Rough figures, taken from calculations and perturbed at random.

For Ru₅Si₃ (110)/SrHg (110), approximate r2SCAN+rVV10 gives the W_sep as 2.63 J/m².
The short answer is that the approximate DFT (r2SCAN) migration barrier for 3D diffusion for Moᵢ diffusion in zinc sulphide (ZnS) (F-43m, No. 216, zinc-blende, charge state 0) (remark: At the highest saddle the closed shell isn't the lowest electronic state; If the spin changes on the way, to 4 unpaired electrons, the barrier in r2SCAN could be as low as 0.73 eV; If the spin changes on the way, to 4 unpaired electrons, the barrier in HSE06 could be as low as 0.77 eV; If the spin changes on the way, to 2 unpaired electrons, the barrier in r2SCAN in the smaller cell could be as low as 1.20 eV) is 1.61 eV.
The table lists the approximate hybrid DFT (HSE06) metastable (−/0) level's depth below the conduction band minimum for a Ge dopant on a Si site (Ge_Si) in beta-silicon nitride (P6₃/m, No. 176) as -0.38 eV.
Note on the GaP/AlP heterojunction grown on GaP(001): electron barrier from the first layer into the second layer with approximate HSE06 + SOC is -0.57 eV.
For reference, the approximate hybrid DFT (HSE06) binding energy E_b for neutral defects (positive if bound) for Al on Ge's site next to B on Ge's site in diamond-cubic Ge (Fd-3m) is -0.78 eV.
At the approximate r2SCAN+rVV10 with HSE06 band edges level, the p-type Schottky barrier height for the V₃S (101)/ScNbO₄ (010) contact (remark: this method failed a lab check: a barrier's change between two metals on one substrate) is 4.13 eV.
In this work, the hole barrier from the film into the substrate for Fddd BaAu2P4(001) on F-43m ZnS(110) at the approximate r2SCAN+rVV10 with HSE06 band edges level is about 1.33 eV.
We report the approximate DFT (r2SCAN) lowest obtained energy ΔE_min at 3.47 Å defect spacing and charge -2, measured from the closest-pair configuration for a pair made of an Al dopant on a Si site and a C dopant on a N site (Al_Si–C_N) in sinoite (disilicon dinitride oxide) as -0.88 eV.
Here the E_mig along [0 0 1] for Agᵢ diffusion in zirconium orthosilicate (ZrSiO₄) (I4₁/amd, No. 141, zircon-type, charge state +1) is given by approximate DFT (r2SCAN) as about 0.4 eV.
The (3−/2−) level relative to the valence band maximum that approximate hybrid DFT (HSE06) assigns to a vacancy of Ge next to a vacancy of Si in zinc-blende SiGe (F-43m, an ordered alloy) (remark: v_Ge–v_Si can rearrange into a lower defect) is 0.9 eV.
The acceptor ionization energy (−/0) obtained with approximate hybrid DFT (HSE06) for a Ti dopant on a Si site (Ti_Si) in 4H-silicon carbide (P6₃mc, No. 186) is 2.9 eV.
For a pair made of an As dopant on a N site and a C dopant on a Ga site (As_N–C_Ga) in wurtzite gallium(III) nitride (remark: As_N–C_Ga(+5) may not be converged; As_N–C_Ga can rearrange into a lower defect), approximate hybrid DFT (HSE06) gives the (3+/5+) level relative to the valence band maximum as 0.42 eV.
Q: What is the approximate PBE0 binding energy E_b for (Ga_Si-Kᵢ)²⁻ from Ga_Si⁻ + Kᵢ⁻ (positive if bound) for a pair made of a Ga dopant on a Si site and an interstitial K atom (Ga_Si–Kᵢ) in alpha-quartz silicon dioxide (remark: the host may rearrange around Ga_Si–K_i(-2); some electrons of Ga_Si–K_i(-2) may be the host's own; the host may rearrange around K_i(-1))? A: 0.38 eV.
Applied to a pair made of a Ca dopant on a La site and an interstitial H atom (Ca_La–Hᵢ) in rhombohedral LAO, approximate hybrid DFT (HSE06) gives the (2−/0) level's depth below the conduction band minimum as 0.63 eV.
Q: What is the approximate hybrid DFT (HSE06) metastable (4−/3−) level relative to the valence band maximum for a pair made of a Ge dopant on a La site and a N dopant on an O site (Ge_La–N_O) in hexagonal lanthana (P-3m1, No. 164) (remark: some electrons of Ge_La–N_O(-4) may be the host's own)? A: 4.31 eV.
